Output of a DFT surrogate for materials that may not exist:

| compound | symmetry | system | theory | result |
|---|---|---|---|---|
| rhombohedral SrZrTaPO8 (10-14) surface | R-3 | from the bulk band edges | ML-DFT-r2SCAN | ionization energy 7.7 eV |
| Co5Pd | C2/m | - | ML-DFT-r2SCAN | electrical resistivity at 300 K 3.6 μΩ cm |